Surrogate-model predictions

| crystal | functional | remark | result |
|---|---|---|---|
| Ta₂Ni(211)/Ni₂B(101) | ML-predicted r2SCAN+rVV10 | - | separation work 5.07 J m-2 |
| Ti₃Al(0001)/SrMg₂N₂(0001) | ML-predicted r2SCAN+rVV10 | this method failed a lab check: work of separation | separation work 2 J m-2 |
| Pnma Pt2Ge3(201) on P4/mmm K2PdCl4(201) | ML-predicted r2SCAN+rVV10 | this method failed a lab check: work of separation | separation work 0.52 J m-2 |
| LaCuO₃(101̄4)/BP(110) | ML-predicted r2SCAN+rVV10 | this method failed a lab check: work of separation | separation work 3.02 J m-2 |
| Fd-3m LuRh2(111) on P63/mmc Tc(10-11) | ML-predicted r2SCAN+rVV10 | - | separation work 4.95 J m-2 |
| TiSb₂(110)/NdS(100) | ML-predicted r2SCAN+rVV10 | - | separation work 1.25 J m-2 |
| TaSe₃(001)/Ge(110) | ML-predicted r2SCAN+rVV10 | this method failed a lab check: work of separation | separation work 0.87 J m-2 |
| Li(110)/Nb₃Au(110) | ML-predicted r2SCAN+rVV10 | - | separation work 2.27 J m-2 |
| C2/c Cu6Sn5(100) on Pm-3m YZn(110) | ML-predicted r2SCAN+rVV10 | - | separation work 2.4 J m-2 |
| Sr₃SnO(100)/V₃Si(100) | ML-predicted r2SCAN+rVV10 | - | separation work 1.89 J m-2 |
| P21/m ZrTe3(001) on Cmc21 SrBi2Ta2O9(100) | ML-predicted r2SCAN+rVV10 | this method failed a lab check: work of separation | separation work 0.3 J m-2 |
| GaAs(110)/Ca₃SiO(001) | ML-predicted r2SCAN+rVV10 | - | separation work 1.18 J m-2 |
| Fe(110)/MgAg(100) | ML-predicted r2SCAN+rVV10 | - | separation work 2.83 J m-2 |
| TbAs(100)/AlInAs₂(100) [zincblende (110)] | ML-predicted r2SCAN+rVV10 | this method failed a lab check: work of separation | separation work 0.89 J m-2 |
| V₂C(110)/HfGeO₄(001) | ML-predicted r2SCAN+rVV10 | this method failed a lab check: work of separation | separation work 2.92 J m-2 |
| Cmcm YGe3(010) on P63mc BeO(10-10) | ML-predicted r2SCAN+rVV10 | this method failed a lab check: work of separation | separation work 1.07 J m-2 |
| Cmcm Pd3S(001) on F-43m YNiSb(110) | ML-predicted r2SCAN+rVV10 | this method failed a lab check: work of separation | separation work 2.66 J m-2 |
| CaZnF₄(101)/FeAs₂(001) | ML-predicted r2SCAN+rVV10 | - | separation work 0.92 J m-2 |
| HoRh(110)/SrPd₂(110) | ML-predicted r2SCAN+rVV10 | - | separation work 2.61 J m-2 |
| Ba₃V₂O₈(0001)/SnSe₂(0001) | ML-predicted r2SCAN+rVV10 | - | separation work 0.29 J m-2 |
| NbAs(101)/RbHgF₃(100) | ML-predicted r2SCAN+rVV10 | this method failed a lab check: work of separation | separation work 2.55 J m-2 |
| LiTl(111)/InP(100) | ML-predicted r2SCAN+rVV10 | this method failed a lab check: work of separation | separation work 1.46 J m-2 |
| V₃Sn(100)/BaS(100) | ML-predicted r2SCAN+rVV10 | this method failed a lab check: work of separation | separation work 0.94 J m-2 |
| Cd(0001)/RuO₂(110) | ML-predicted r2SCAN+rVV10 | this method has passed no lab check, and failed one on pairs that react | ideal work of separation (W_sep) 1.4 J m-2 |